Machine-learning estimates, not calculations

* 4H-SiC (space group P63mc), Al on Si's site next to Te on Si's site: surrogate HSE06 binding energy (positive if they attract) (Al_Si(-1) + Te_Si(0) → Al_Si–Te_Si(-1)) 0.16 eV
* monoclinic ZrO2, complex of hafnium replacing a zirconium atom and substitutional indium on the zirconium sublattice: ML-estimated HSE06 binding energy, neutral complex from neutral partners -0.02 eV
* alpha-Al2O3, F-on-O substitution in the first coordination shell of substitutional As on the Al site: ML-estimated HSE06 stabilization energy of the pair in As_Al(-2) + F_O(+1) → As_Al–F_O(-1) 1.82 eV
* germanium, nearest-neighbor pair of an extra, interstitial N atom and Sn in place of one Ge atom: surrogate HSE06 fixed-charge binding energy for Sn_Ge(0) + N_i(-1) → Sn_Ge–N_i(-1) 0.08 eV
* ferroelectric orthorhombic HfO2, nearest-neighbor pair of a vacant O site and substitutional Lu on the Hf sublattice: estimated HSE06 binding energy for Lu_Hf(-1) + v_O(0) → Lu_Hf–v_O(-1) 0.03 eV
* HfZrO4 (space group Pc), Be-on-Zr substitution next to Be on the Zr sublattice, an ordered alloy: ML-estimated HSE06 binding energy (positive if they attract) (Be_Zr(-2) + Be_Zr(-2) → Be_Zr–Be_Zr(-4)) -0.19 eV
* Cu2O (space group Pn-3m), Be_i defect immediately neighbouring the Sn-on-Cu substitution: ML-predicted HSE06 binding energy of the pair in charge state +2 -0.42 eV
* sinoite (Si2N2O), complex of one La atom in place of a host Si atom and C at a site normally held by N at nearest-neighbour separation: ML-predicted HSE06 energy lowering upon pairing, C_N(+1) + La_Si(+1) → C_N–La_Si(+2) 1.37 eV
* w-AlN, Fe_Al substitutional defect with Fe on the Al sublattice as its nearest neighbour: surrogate HSE06 reaction energy gain for Fe_Al(-1) + Fe_Al(-1) → Fe_Al–Fe_Al(-2) -0.31 eV
* bixbyite In2O3, complex of an I_O substitution and a Mo_In substitution: ML-estimated HSE06 binding energy with the Fermi level at the conduction band's bottom -0.2 eV
* bulk hexagonal BN, Cd_B substitution next to N on the B site: estimated HSE06 binding energy (positive if they attract) (Cd_B(-1) + N_B(+1) → Cd_B–N_B(0)) 2.17 eV
* molybdenite (MoS2) (space group P63/mmc), complex of Ag substituting for Mo and an In_Mo substitution: ML-estimated HSE06 stabilization energy of the pair in Ag_Mo(-1) + In_Mo(-2) → Ag_Mo–In_Mo(-3) -0.22 eV
* β-Ga2O3, complex of a chlorine atom occupying an oxygen site and lithium at a gallium site: ML-predicted HSE06 complex binding energy for total charge +1 1.2 eV
* diamond (C), Cl on C's site next to Mg on C's site: estimated HSE06 binding energy (positive if they attract) (between neutral defects) 6.83 eV
* cubic Y2O3 (space group Ia-3), complex of Be in place of one Y atom and a C_O substitution: ML-predicted HSE06 pair binding energy for a Fermi level at mid-gap 3.74 eV
* wurtzite GaN, Ge replacing a Ga atom next to a Cr atom at an interstitial site: ML-estimated HSE06 charge-neutral pair binding energy 0.2 eV
* zinc-blende GaAs (space group F-43m), tungsten atom occupying a gallium site next to a lithium atom at an interstitial site: ML-HSE06 neutral-state association energy 0.63 eV
* zinc-blende GaP (space group F-43m), Ca_Ga-Hf_Ga complex: ML-predicted HSE06 binding energy of the pair in charge state 0 0.37 eV
* α-quartz SiO<sub>2</sub>, copper atom occupying a silicon lattice site adjacent to an interstitial vanadium atom: ML-predicted hybrid DFT (HSE06) binding energy (neutral defects, energy released on pairing) 8.3 eV
* zinc-blende GaSb, nearest-neighbor pair of a Zr atom occupying a Ga site and substitutional Zr on the Ga sublattice: ML-HSE06 charge-neutral pair binding energy -0.05 eV
* HfSiO4 (space group I41/amd), Cl on O's site next to Si on Hf's site: estimated HSE06 fixed-charge binding energy (q = -3) 0.86 eV
* wurtzite ZnO, sulfur on the oxygen site paired with a chromium interstitial: surrogate HSE06 binding energy (positive if they attract) (S_O(0) + Cr_i(+3) → S_O–Cr_i(+3)) 0.1 eV
* tetragonal SrTiO3 (space group I4/mcm), F atom at an interstitial site beside a Ca atom occupying a Ti site: ML-HSE06 charge-conserving binding energy for Ca_Ti(0) + F_i(-1) → Ca_Ti–F_i(-1) 1.03 eV
* rhombohedral LaAlO3, complex of silicon in place of one aluminum atom and a tantalum atom occupying an aluminum site: ML-HSE06 neutral-state association energy 0.17 eV
* hexagonal La2O3 (space group P-3m1), Cl_O-Nb_La complex: ML-HSE06 energy released by the reaction Cl_O(0) + Nb_La(-1) → Cl_O–Nb_La(-1) 1.08 eV
* cubic BAs (space group F-43m), first-neighbour pair formed by In on the B sublattice and a vacancy left by a missing As atom: estimated HSE06 binding energy (positive if they attract) (between neutral defects) 2.29 eV
* silicon, Pt_Si substitutional defect adjacent to Cl at an interstitial site: surrogate HSE06 binding energy associated with Pt_Si(0) + Cl_i(+1) → Pt_Si–Cl_i(+1) 0.96 eV
* rutile (TiO2), Ag_Ti-Na_i complex: surrogate HSE06 neutral binding energy 3.08 eV
* zircon, ZrSiO4, complex of a Ti_Si substitution and a K_i interstitial: ML-predicted HSE06 energy gain upon Ti_Si(0) + K_i(+1) → Ti_Si–K_i(+1) 0.22 eV
* zinc-blende ZnS, Ag on Zn's site next to C on Zn's site: estimated HSE06 neutral-state association energy 1.58 eV
* ZB InP, first-neighbour pair formed by an extra F atom between lattice sites and one H atom in an interstitial position: estimated HSE06 charge-conserving binding energy for F_i(-1) + H_i(+1) → F_i–H_i(0) 0.92 eV
* CuAu-type InGaAs2, Cl_As-Mn_Ga pair, an ordered alloy: estimated HSE06 binding energy (positive if they attract) (Cl_As(+1) + Mn_Ga(-1) → Cl_As–Mn_Ga(0)) 1.05 eV